ML estimates for materials that may not exist (not first-principles results):

ML-r2SCAN+rVV10 run on InP (110) (F4̄3m)/CaF₂ (111) (Fm3̄m) interface (remark: this method failed a lab check) finished: work of separation per unit area = 0.42 J/m²
ML-r2SCAN+rVV10 with HSE06 band edges run on monolayer Bi2Se3 on IrTe2 (remark: this method failed a lab check) finished: n-SBH = -0.40 eV
ML-r2SCAN+rVV10 run on ordered CdSb₀.₂₅P₀.₇₅ (space group #7) finished: electron effective mass = 0.193 m0
ML-r²SCAN run on Y₆₁Al₃₁Si₈ glass (remark: a learned potential made the glass) finished: mass density = 4.12 g/cm^3
ML-r²SCAN run on AgAl2AsSe2 (space group I-4m2), neutral Se vacancy, Se-rich finished: formation enthalpy = 2.74 eV
ML-r2SCAN+rVV10 with HSE06 band edges run on InSb (110) (F4̄3m)/SiC₂N₄ (110) (Pn3̄m) heterojunction, fit 2 finished: VBO (InSb relative to SiC₂N₄) = 2.30 eV
an ML model of a learned potential run on As₁₆Te₃₇Se₄₇ glass finished: mass density = 4.88 g/cm^3
ML-r2SCAN and r2SCAN+rVV10 run on Na₂AuSb (space group #63) finished: high-frequency dielectric constant = 14.1
ML-r²SCAN run on BeAl2O4 (space group Pnma), (111) surface finished: surface energy σ = 2.10 J/m²
ML-r2SCAN+rVV10 with HSE06 band edges run on Ca₄P₂O (001) (I4/mmm)/Bi₂TeO₆ (010) (Cmce) heterojunction finished: VBO (Ca₄P₂O relative to Bi₂TeO₆) = 1.99 eV
an ML model of the study of adsorption in HSE06 (starting from r2SCAN's structures) run on (131)-oriented LaTc₂Sn₂ surface (space group #21) finished: sulfur adsorption energy calculated with the HSE06 hybrid functional = -2.21 eV
ML-r2SCAN+rVV10 run on BaLi₂Si₄As₂Se₇ (space group #146) finished: ΔE_f = -0.82 eV per atom
ML-HSE run on Zr₂Te₃ (space group #148) finished: estimated VBM–CBM gap = 0.00 eV
ML-GGA-PBEsol run on (102̄)-oriented KCrCdO₄ surface (space group #11) finished: ionisation energy = 3.64 eV
ML-HSE06 with spin–orbit coupling run on HgS/In0.4375Al0.5625As0.375P0.625 on GaAs(001) (remark: this method failed a lab check) finished: VBO (HgS relative to In₀.₄₃₇₅Al₀.₅₆₂₅As₀.₃₇₅P₀.₆₂₅) = -0.04 eV
ML-r2SCAN+rVV10 run on ordered Bi₂Te₁.₅S₁.₅ (space group #8), 300 K finished: isotopically pure lattice thermal conductivity = 1.44 W/m-K
ML-r²SCAN run on Cu2MnTe3 (space group P21/m) finished: estimated VBM–CBM gap = 0.00 eV
ML-r²SCAN run on LaPrS3 (space group Pnma), neutral La vacancy, La-rich finished: formation enthalpy = 8.52 eV
ML-r2SCAN with hybrid band edges run on amorphous Nb0.6Zr0.4O2.3 on Ga2AsP (remark: a learned potential made the glass; this method failed a lab check) finished: conduction band offset (Nb₀.₆Zr₀.₄O₂.₃ relative to Ga₂AsP) = 0.39 eV
ML-r²SCAN run on Na₂CuF₄ (space group #43) finished: ε_s = 5.88
ML-r²SCAN run on Be₂YGeHfN₅ (space group #21) finished: bulk modulus B_0 = 189 GPa
ML-r2SCAN+rVV10 run on amorphous Bi56B26La18 oxide (remark: a learned potential made the glass) finished: Young's modulus E = 47.4 GPa
ML-r²SCAN run on Sr2LaTaO6 (space group P21/c) finished: electron effective mass = 0.93 m0
ML-GGA-PBEsol run on (012)-oriented Zr₂IrSi₂ surface (space group #71) finished: E_vac − E_F = 4.03 eV
ML-r²SCAN run on InCdVO₅ (space group #5) finished: ΔE_f = -1.99 eV per atom
ML-r2SCAN+rVV10 run on Cr₃C₂ (100) (Pnma)/Ti₂AlC (0001) (P6₃/mmc) interface (remark: this method failed a lab check) finished: work of separation per unit area = 5.06 J/m²
ML-r²SCAN run on Na₂CdTeS (space group #16), temperature: 300 finished: direction-averaged phonon thermal conductivity of the isotopically pure crystal at room temperature from the Boltzmann transport equation with r2SCAN = 0.82 W/m-K
ML-r2SCAN with HSE06 band edges run on BeTe (001) contacted by TiCu (remark: this method failed a lab check) finished: n-SBH = 1.62 eV
ML-r²SCAN run on CdInAlTe₄ (space group #82), neutral missing tellurium atom, Te-rich conditions finished: formation enthalpy = 2.25 eV
ML-r2SCAN+rVV10 run on amorphous Mg70In23W7 oxide (remark: a learned potential made the glass) finished: Young's modulus E = 118 GPa
ML-r2SCAN+rVV10 run on RbI (100) (Fm3̄m)/LaSeF (101̄0) (P6₃/mmc) interface (remark: this method failed a lab check) finished: work of separation per unit area = 0.32 J/m²
ML-r2SCANh run on Zn₄BeO₅ (space group #9) finished: ΔE_f = -1.90 eV per atom